crystal & space group & case & theory & remark & result \\
\hline
cation-ordered rock-salt trilithium niobate & - & hydrogen interstitial (H_i), growth conditions most conducive to defect formation & ML-r2SCAN with HSE06 band edges & further charges may be stable & formation energy with the Fermi level at midgap 0.63 eV \\
Mn5PdS8 & C2/m & - & ML-DFT-PBEsol & - & electrical resistivity at 300 K 120 μΩ-cm \\
Cd0.8125Zn0.1875Se/Zn0.4375Cd0.1875Mg0.375S0.375Se0.625 heterojunction, coherently strained to (110)-oriented ZnTe & - & - & ML-HSE06 + spin-orbit coupling & this method failed a lab check & conduction-band edge of Zn0.4375Cd0.1875Mg0.375S0.375Se0.625 above that of Zn0.1875Cd0.8125Se 0.40 eV \\
GaSb0.4375As0.5625/MgSe0.5625S0.4375 heterojunction, coherently strained to (001)-oriented InP & - & - & ML-HSE06 + spin-orbit coupling & this method failed a lab check & valence-band edge of GaAs0.5625Sb0.4375 above that of MgS0.4375Se0.5625 2.34 eV \\
NiIrCu2 & Pmm2 & - & ML-DFT-r2SCAN & - & predicted electronic band gap 0.00 eV \\
ScGe/CdZnTe2 (001) Schottky junction & - & - & ML-r2SCAN with HSE06 band edges & this method failed a lab check & n-type barrier height 0.50 eV \\
crystalline Mo3VC4 electrode on HfSiO4 & - & - & ML-DFT-r2SCAN & a learned potential made the glass; this method failed a lab check & EWF 4.64 eV \\
amorphous SiO2/HfO2 with an oxide layer of 75% Pm and 25% Y & - & - & ML-DFT-r2SCAN & a learned potential made the glass; this method failed a lab check; the HfO2 is largely crystalline & Vt shift -0.521 V \\
YMgAl4SbRh3 & I4/mmm & - & ML-DFT-r2SCAN & - & plasma energy ħω_p 4.03 eV \\
Sr2CoSbO6 & P21/c & - & ML-r2SCAN+U & - & hole mass 1.65 m_0 \\
IrPd7Pt4 & P-3m1 & - & ML-DFT-r2SCAN & - & formation energy 0.02 eV/atom \\
HgCdTe2 & P-4m2 & interstitial H & ML-r2SCAN+rVV10 with HSE06 band edges & further charges may be stable & trap level Et − Ev (0/+1) 0.71 eV \\
NaZrFeAg2Br4Cl6 & C2 & - & ML-r2SCAN+U+rVV10 & - & hole mass 2.43 m_0 \\
Ba4SrCa4Cu2 & C2/m & - & ML-DFT-r2SCAN & - & plasma energy ħω_p 1.69 eV \\
PSe2 bilayer & - & - & ML-r2SCAN+rVV10 & this method failed a lab check & interfacial work of separation 0.276 J m⁻² \\
Ba8Sr8ThTi15O48 & Imm2 & - & ML-DFT-r2SCAN & - & electronic contribution to the dielectric constant from r2SCAN 5.43 \\